VYO<sub>4</sub> (space group No. 63), zirconium-for-yttrium substitution by ML-r²SCAN with HSE06 band edges (remark: further charges may be stable) => (+/0) CTL above the VBM 3.8 eV
CrAlGa<sub>2</sub>S<sub>6</sub> (space group No. 15), aluminum on the chromium site by ML-DD-RSH-CAM (remark: further charges may be stable) => (+/0) CTL above the VBM 0.2 eV
Ag<sub>2</sub>SrO<sub>2</sub> (space group No. 141), strontium interstitial by ML-HSE (remark: further charges may be stable) => (+/0) CTL above the VBM 2.7 eV
WLiCsSe<sub>4</sub> (space group No. 82), interstitial hydrogen atom by ML-r²SCAN with HSE06 band edges (remark: further charges may be stable) => (+/0) CTL above the VBM 1.4 eV
ordered SnTe<sub>0.25</sub>Se<sub>0.75</sub> (space group No. 36), interstitial hydrogen atom by ML-r²SCAN+rVV10 with HSE06 band edges (remark: further charges may be stable) => (+/0) CTL above the VBM 0.6 eV
Al<sub>2</sub>TlAs<sub>3</sub> (space group No. 9), arsenic vacancy defect by ML-HSE (remark: further charges may be stable) => (+/0) CTL above the VBM 0.7 eV
Al<sub>2</sub>O<sub>3</sub> (space group No. 12), manganese-for-aluminum substitution by ML-DD-RSH-CAM (remark: further charges may be stable) => (+/0) CTL above the VBM 2.5 eV
TaRhSr<sub>4</sub>O<sub>8</sub> (space group No. 65), interstitial hydrogen atom by ML-HSE (remark: further charges may be stable) => (+/0) CTL above the VBM 2.5 eV
CdTe (space group No. 181), iodine-for-tellurium substitution by ML-r²SCAN+rVV10 with HSE06 band edges (remark: further charges may be stable) => (+/0) CTL above the VBM 0.9 eV
GaN (space group No. 216), nitrogen vacancy defect by ML-r²SCAN with HSE06 band edges (remark: further charges may be stable) => (+/0) CTL above the VBM 2.9 eV
NbCu<sub>3</sub>S<sub>4</sub> (space group No. 215), tungsten-for-niobium substitution by ML-HSE (remark: further charges may be stable) => (+/0) CTL above the VBM 1.7 eV
MgCd3Te4 (space group Amm2), Li on Mg's site by ML-r²SCAN+rVV10 with HSE06 band edges (remark: further charges may be stable) => (+/0) CTL above the VBM 0.0 eV
WMoTe2Se2 (space group P-6m2), interstitial H by ML-r²SCAN+rVV10 with HSE06 band edges (remark: further charges may be stable) => (+/0) CTL above the VBM 1.0 eV
Ba6Sc3In3Se5S10 (space group P-1), Sc vacancy by ML-HSE (remark: further charges may be stable) => (+/0) CTL above the VBM 0.8 eV
Al<sub>5</sub>S<sub>3</sub>Br<sub>2</sub>Cl<sub>3</sub>O<sub>2</sub> (space group No. 202), sulfur on the aluminum site by ML-r²SCAN+rVV10 with HSE06 band edges (remark: further charges may be stable) => (+/0) CTL above the VBM 1.4 eV
YPO3S (space group P-1), F on S's site by ML-DD-RSH-CAM (remark: further charges may be stable) => (+/0) CTL above the VBM 3.9 eV
ZnTiO3 (space group R-3), Cr on Ti's site by ML-DD-RSH-CAM (remark: further charges may be stable) => (+/0) CTL above the VBM 1.4 eV
ordered MgTe<sub>0.5</sub>Se<sub>0.5</sub> (space group No. 8), cobalt-for-magnesium substitution by ML-r²SCAN+rVV10 with HSE06 band edges (remark: further charges may be stable) => (+/0) CTL above the VBM 0.2 eV
TiMg<sub>6</sub>O<sub>8</sub> (space group No. 225), fluorine-for-oxygen substitution by ML-r²SCAN with HSE06 band edges (remark: further charges may be stable) => (+/0) CTL above the VBM 4.5 eV
wurtz-stannite CdCu<sub>2</sub>SiSe<sub>4</sub>, magnesium-for-cadmium substitution by ML-HSE (remark: further charges may be stable) => (+/0) CTL above the VBM 0.0 eV
K<sub>3</sub>PO<sub>4</sub> (space group No. 31), oxygen vacancy defect by ML-HSE (remark: further charges may be stable) => (+/0) CTL above the VBM 2.3 eV
CuKCl<sub>2</sub>F (space group No. 140), sulfur-for-fluorine substitution by ML-r²SCAN with HSE06 band edges (remark: further charges may be stable) => (+/0) CTL above the VBM 1.1 eV
ordered Cd<sub>0.75</sub>Zn<sub>0.25</sub>Te (space group No. 215), terbium-for-cadmium substitution by ML-r²SCAN+rVV10 with HSE06 band edges (remark: further charges may be stable; 4f levels left out) => (+/0) CTL above the VBM 1.7 eV
Sr3AlSb3 (space group Cmce), Te on Sb's site by ML-HSE (remark: further charges may be stable) => (+/0) CTL above the VBM 1.0 eV
V<sub>2</sub>ZrBaO<sub>8</sub> (space group No. 12), chlorine-for-oxygen substitution by ML-r²SCAN with HSE06 band edges (remark: further charges may be stable) => (+/0) CTL above the VBM 3.2 eV
ZnGeO<sub>3</sub> (space group No. 148), interstitial hydrogen atom by ML-DD-RSH-CAM (remark: further charges may be stable) => (+/0) CTL above the VBM 5.8 eV
wurtzite-stannite MnCu<sub>2</sub>GeSe<sub>4</sub>, copper on the manganese site by ML-r²SCAN with HSE06 band edges (remark: further charges may be stable) => (+/0) CTL above the VBM 0.1 eV
In2Se3 (space group Cc), interstitial H by ML-HSE (remark: further charges may be stable) => (+/0) CTL above the VBM 1.4 eV
La4YN5 (space group I4), interstitial N by ML-HSE (remark: further charges may be stable) => (+/0) CTL above the VBM 0.8 eV
BiCa<sub>3</sub>N (space group No. 221), bismuth vacancy defect by ML-HSE (remark: further charges may be stable) => (+/0) CTL above the VBM 1.0 eV
ordered In<sub>0.5</sub>Ga<sub>0.5</sub>As (space group No. 115), tin-for-indium substitution by ML-HSE (remark: further charges may be stable) => (+/0) CTL above the VBM 0.7 eV
BaAu2O4 (space group I41/a), Cl on O's site by ML-r²SCAN with HSE06 band edges (remark: further charges may be stable) => (+/0) CTL above the VBM 2.3 eV